Approximate values from a learned model for materials that may not exist.

When GaLa3Si3 in C2/m is calculated with ML-r2SCAN meta-GGA, the elastic stiffness C13 is 35 GPa.